{"compound": "CoNi11Se15S9", "space_group": "P6/mmm", "method": "ML-HSE06", "predicted energy gap [eV]": 0.00}
{"compound": "Cs2Fe4PbCl16", "space_group": "Pbca", "method": "ML-HSE06", "predicted energy gap [eV]": 3.36}
{"compound": "PuPb₂F₈", "space_group": "No. 12", "method": "ML-HSE06", "predicted energy gap [eV]": 3.26}
{"compound": "HfBe₄Sb₄", "space_group": "No. 164", "method": "ML-HSE06", "predicted energy gap [eV]": 0.00}
{"compound": "Mn₂La₄O₇", "space_group": "No. 51", "method": "ML-HSE06", "predicted energy gap [eV]": 0.89}
{"compound": "Cr₃Al₃Rb₂O₁₀", "space_group": "No. 81", "method": "ML-GW (G0W0 from r2SCAN)", "predicted energy gap [eV]": 4.40}
{"compound": "PdCrK₆As₄", "space_group": "No. 23", "method": "ML-HSE06", "predicted energy gap [eV]": 0.39}
{"compound": "DySrBaSbO₆", "space_group": "No. 216", "method": "ML-HSE06", "remark": "4f levels left out", "predicted energy gap [eV]": 5.64}
{"compound": "Mn₃MgSi₄Te₁₂", "space_group": "No. 2", "method": "ML-HSE06", "predicted energy gap [eV]": 0.70}
{"compound": "Na2Sr2Mg3Ag3Se5I5", "space_group": "C2", "method": "ML-GW (G0W0 from r2SCAN)", "predicted energy gap [eV]": 3.40}
{"compound": "Mn₂O₈S", "space_group": "No. 2", "method": "ML-HSE06", "predicted energy gap [eV]": 1.55}
{"compound": "NiRuSi2", "space_group": "P21", "method": "ML-HSE06", "predicted energy gap [eV]": 0.04}
{"compound": "Ti₆Sc₃Li₂KN₁₂", "space_group": "No. 164", "method": "ML-HSE06", "predicted energy gap [eV]": 1.26}
{"compound": "CaGe2Si2O7", "space_group": "R-3", "method": "ML-HSE06", "predicted energy gap [eV]": 4.58}
{"compound": "ordered K₀.₂Rb₀.₈H", "space_group": "No. 71", "method": "ML-HSE06", "predicted energy gap [eV]": 3.89}
{"compound": "SrPdSe2", "space_group": "P42/mmc", "method": "ML-HSE06", "predicted energy gap [eV]": 0.94}
{"compound": "Ga₂BaSiS₆", "space_group": "No. 143", "method": "ML-HSE06", "predicted energy gap [eV]": 3.62}
{"compound": "Ga₂La₂Ge₃", "space_group": "No. 12", "method": "ML-HSE06", "predicted energy gap [eV]": 0.00}
{"compound": "C18H16N2S4", "space_group": "P21/c", "method": "ML-HSE06", "predicted energy gap [eV]": 3.12}
{"compound": "Cu2Pd2US4", "space_group": "C2/m", "method": "ML-HSE06", "predicted energy gap [eV]": 0.00}
{"compound": "ScMg₂O₃", "space_group": "No. 15", "method": "ML-HSE06", "predicted energy gap [eV]": 0.25}
{"compound": "Ag2AsPSe4", "space_group": "P1", "method": "ML-HSE06", "predicted energy gap [eV]": 1.92}
{"compound": "Sc₄CO₃", "space_group": "No. 166", "method": "ML-HSE06", "predicted energy gap [eV]": 0.00}
{"compound": "Li2CaSnGeS3Se", "space_group": "R3m", "method": "ML-HSEsol", "predicted energy gap [eV]": 1.60}
{"compound": "Cu₆RbKS₄", "space_group": "No. 8", "method": "ML-DD-r2SCANH with spin-orbit coupling", "predicted energy gap [eV]": 1.59}
{"compound": "Zn₁₆Ca₇GeSb₁₆", "space_group": "No. 8", "method": "ML-HSE06", "predicted energy gap [eV]": 0.34}
{"compound": "ZrBi₁₂O₂₀", "space_group": "No. 12", "method": "ML-DD-RSH-CAM with spin-orbit coupling", "predicted energy gap [eV]": 3.52}
{"compound": "PdSc2Hf4Se12", "space_group": "P-31m", "method": "ML-HSE06", "predicted energy gap [eV]": 0.85}
{"compound": "BiIn₂Te₂Se₂I", "space_group": "No. 14", "method": "ML-G0W0 with spin-orbit coupling", "predicted energy gap [eV]": 1.65}
{"compound": "Mn₄YSe₈", "space_group": "No. 166", "method": "ML-HSE06", "predicted energy gap [eV]": 0.00}
{"compound": "Sc₂H₃P₃O₉", "space_group": "No. 176", "method": "ML-HSE06", "predicted energy gap [eV]": 6.83}
{"compound": "Ba₃Ge₃Bi₈S₂₂", "space_group": "No. 12", "method": "ML-HSE06", "predicted energy gap [eV]": 2.08}